Machine-learning estimates, not calculations

HfO2 in Pca21, Si on O's site next to Sr on Hf's site; ML-estimated HSE06; association energy (Fermi level at the host's own trapped hole's level, positive means attraction): 0.75 eV
Al2O3 in C2/m, Te migration by the interstitial mechanism, θ-phase, charge 0; surrogate r2SCAN; migration barrier: 0.31 eV
diamond-cubic Ge in Fd-3m, In on Ge's site next to interstitial Ni; estimated HSE06 (remark: shallow levels aren't counted); acceptor ionization energy (0/1−): 0.31 eV
wurtzite AlN in #186, Al–Te defect pair (Al_i–Te_N); surrogate HSE06; association energy (Te_N^{•} + Al_i′ ⇌ (Te_N–Al_i)^{×}, positive means attraction): 1.63 eV
zinc-blende GaAs in F-43m, Hf on Ga's site next to Si on As's site; ML-HSE06; association energy (Hf_Ga^{•} + Si_As′ ⇌ (Hf_Ga–Si_As)^{×}, positive means attraction): 0.41 eV
monoclinic ZrO2 in #14, Al diffusing interstitially, +3 charge state; surrogate r2SCAN; migration barrier: 2.21 eV
4H-SiC, N–K defect pair (N_i–K_i); ML-estimated HSE06; association energy (K_i^{•} + N_i^{×} ⇌ (K_i–N_i)^{•}, positive means attraction): 0.57 eV
α-quartz SiO2 in #154, Li–Y defect pair (Li_i–Y_Si); estimated HSE06; association energy (Y_Si′ + Li_i^{•} ⇌ (Y_Si–Li_i)^{×}, positive means attraction): 1.51 eV
diamond-cubic Si in #227, As diffusing interstitially, +3 charge state; estimated HSE06; migration barrier: 1.43 eV
beta-Ga2O3 in #12, Y–C defect pair (Y_Ga–C_O); ML-predicted HSE06; association energy (Fermi level in the middle of the gap, positive means attraction): -0.36 eV
beta-Si3N4 in #176, Cr–C defect pair (Cr_i–C_Si); ML-predicted HSE06; association energy (neutral pair from neutral constituents, positive means attraction): 2.53 eV
hexagonal GaN, vacancy–Mg defect pair (v_Ga–Mg_Ga); surrogate HSE06; association energy (Mg_Ga′ + v_Ga′′′ ⇌ (Mg_Ga–v_Ga)′′′′, positive means attraction): -1.33 eV
anatase TiO2 in I41/amd, S on O's site next to a vacancy of O; estimated HSE06 (remark: shallow levels aren't counted); (4+/2+) transition level below the conduction band: 1.58 eV
Hf1 O4 Si1 in #141, Be–F defect pair (Be_i–F_O); ML-predicted HSE06 (remark: shallow levels aren't counted); (1+/1−) transition level above the valence band: 5.62 eV